Estimated by a model fitted to DFT

{"compound": "c-Si", "system": "nearest-neighbor pair of interstitial copper and substitutional nitrogen on the silicon sublattice", "method": "estimated HSE06", "binding energy in the neutral charge state [eV]": 1.62}
{"compound": "diamond (C)", "system": "nearest-neighbour pair of one O atom in place of a host C atom and one Na atom in an interstitial position", "method": "estimated HSE06", "stabilization energy of the pair in O_C(-2) + Na_i(+1) → O_C–Na_i(-1) [eV]": 5.1}
{"compound": "zinc-blende InP", "space_group": "F-43m", "system": "nearest-neighbor pair of N on the P site and substitutional Ga on the P sublattice", "method": "ML-predicted HSE06", "remark": "shallow levels aren't counted", "+4/+2 level relative to the VBM [eV]": 0.03}
{"compound": "Sc2O3", "space_group": "Ia-3", "system": "migration of interstitial S, bixbyite, charge 0", "method": "surrogate r2SCAN", "energy barrier for diffusion (excluding formation) [eV]": 1.37}
{"compound": "wurtzite ZnO", "system": "first-neighbour pair formed by Ga substituting for Zn and Ge at a site normally held by Zn", "method": "surrogate HSE06", "binding energy with pair and constituents neutral [eV]": -0.02}
{"compound": "CaF2", "space_group": "Fm-3m", "system": "interstitial H directly beside an interstitial C atom", "method": "ML-predicted HSE06", "remark": "shallow levels aren't counted", "0/-1 ionization level above the VBM [eV]": 6.98}
{"compound": "monoclinic ZrO2", "system": "As on Zr's site next to interstitial F", "method": "estimated HSE06", "binding energy of the pair in charge state +2 [eV]": 0.14}
{"compound": "HfO2", "space_group": "Pca21", "system": "complex of Mg substituting for Hf and Na substituting for Hf at nearest-neighbour separation", "method": "estimated HSE06", "binding energy (positive if they attract) (Mg_Hf(-2) + Na_Hf(-3) → Mg_Hf–Na_Hf(-5)) [eV]": -0.85}